Surrogate-model predictions

{"compound": "m-HfO2", "system": "C(i)–F(i) center", "method": "ML-HSE", "pair binding energy (C(i)⁴⁺ + F(i)⁻ -> (C(i)-F(i))³⁺, energy released on pairing) [eV]": 1.56}
{"compound": "beta-Si3N4", "space_group": "P63/m", "system": "Fe on Si's site next to Ti on Si's site", "method": "ML-HSE", "pair binding energy (E_F at the VBM, energy released on pairing) [eV]": 0.16}
{"compound": "4H-CSi", "space_group": "P6_3mc", "system": "B(C)–F(i) center", "method": "ML-predicted HSE", "remark": "shallow levels aren't counted", "trap level E_t − E_v (+/0) [eV]": 0.87}
{"compound": "diamond cubic Si", "system": "interstitial chlorine adjacent to interstitial vanadium", "method": "surrogate HSE", "pair binding energy (Cl(i)⁺ + vanadium(i)⁺ -> (Cl(i)-vanadium(i))²⁺, energy released on pairing) [eV]": 0.53}
{"compound": "cubic MgO", "space_group": "Fm-3m", "system": "Te(O)–Ni(i) center", "method": "ML-HSE", "pair binding energy (Te(O)²⁺ + Ni(i)²⁺ -> (Te(O)-Ni(i))⁴⁺, energy released on pairing) [eV]": -0.82}
{"compound": "2H-MoS2", "system": "sulfur-site bromine adjacent to interstitial vanadium", "method": "ML-HSE", "remark": "shallow levels aren't counted", "trap level E_t − E_v (3+/2+) [eV]": 0.38}
{"compound": "α-Al2O3", "space_group": "R-3c", "system": "Ge on Al's site next to Mn on Al's site", "method": "ML-estimated HSE", "remark": "shallow levels aren't counted", "trap level E_t − E_v (3+/2+) [eV]": 0.28}
{"compound": "CuAu-I ordered In0.5Ga0.5As", "system": "Mg(Ga)–V(In) center, modeled as an ordered alloy", "method": "ML-estimated HSE", "pair binding energy (neutral pair from neutral constituents, energy released on pairing) [eV]": 0.95}
{"compound": "BN", "space_group": "F-43m", "system": "C on B's site next to interstitial Mn", "method": "estimated HSE", "remark": "shallow levels aren't counted", "trap level E_t − E_v (+/0) [eV]": 3.71}
{"compound": "2H-AlN", "system": "Si(Al)–Ta(Al) center", "method": "surrogate HSE", "pair binding energy (neutral pair from neutral constituents, energy released on pairing) [eV]": 1.04}
{"compound": "zinc-blende InP", "system": "As(In)–Sn(In) center", "method": "ML-predicted HSE", "remark": "shallow levels aren't counted", "trap level E_t − E_v (3+/2+) [eV]": 0.31}
{"compound": "monoclinic Ga2O3", "system": "C(O)–Ge(Ga) center", "method": "ML-estimated HSE", "pair binding energy (C(O)⁰ + Ge(Ga)⁺ -> (C(O)-Ge(Ga))⁺, energy released on pairing) [eV]": 0.35}